Within ML-r2SCAN meta-GGA, melt-quenched amorphous La0.76Si0.24O1.62 (remark: a learned potential made the glass) is found to have a static dielectric constant of 21.

The point defect V_S[0] in Ca2SnS3 (P-3m1, trigonal) (S-rich conditions) was studied in ML-HSE06+D3, where its defect formation energy equals 3.8 eV.

The (10-11) surface of SrMg2N2 (P-3m1) (from the bulk band edges) was studied in ML-HSE06 hybrid DFT, where its ionization potential equals 3.2 eV.

Within ML-r2SCAN meta-GGA, ScMgPd (P-62m, hexagonal) is found to have a plasma frequency of 3.4 eV.

Within ML-r2SCAN with HSE06's shift, melt-quenched amorphous Sn0.45Ti0.33Nb0.22O2.11 (remark: a learned potential made the glass; this method failed a lab check) is found to have an estimated Tauc gap of 3.8 eV.

Within ML-r2SCAN meta-GGA, Na6W6O19(SeO3)2 (C2, monoclinic) is found to have a hole mass of 10 m_e.

BrOF3 (101) (P212121, orthorhombic) (from the bulk band edges) was studied in ML-r2SCAN+rVV10, where its ionization potential equals 8.7 eV.

The point defect V_N[0] in Nb4N5 (P63mc, hexagonal) (N-rich conditions) was studied in ML-r2SCAN meta-GGA, where its defect formation energy equals 2.3 eV.

Within ML-HSE06 hybrid DFT, PtMnCr2O6 (R3, rhombohedral) is found to have an electronic permittivity of 7.2.

Cd8ZnBe7O16 (I-4, tetragonal) was studied in ML-r2SCAN meta-GGA, where its estimated band gap equals 1.6 eV.

HfSe2 monolayer in contact with Ti2CCl2 was studied in ML-r2SCAN+rVV10 with HSE06 band edges (remark: this method failed a lab check), where its electron barrier equals 0.2 eV.

Within ML-HSE06 hybrid DFT, ordered CdTe0.8Se0.2 (I-4, tetragonal) is found to have an estimated band gap of 1.5 eV.

crystalline TiZr on amorphous ZrO2 with 7 O/nm² between them was studied in ML-r2SCAN meta-GGA (remark: a learned potential made the glass; this method failed a lab check), where its effective work function equals 3.5 eV.

melt-quenched amorphous silicon magnesium boron oxynitride (Mg/(Si+Mg+B) = 0.35, B/(Si+Mg+B) = 0.1, N/(N+O) = 0.15) was studied in ML-r2SCAN meta-GGA (remark: a learned potential made the glass), where its static dielectric constant equals 6.7.

Within ML-r2SCAN meta-GGA, Fr5SiNiAs2 (210) (Pnma, orthorhombic) is found to have an ionization potential of 1.7 eV.

The (01-12) surface of Hf2V3Ru (R-3m) was studied in ML-r2SCAN meta-GGA, where its work function equals 3.8 eV.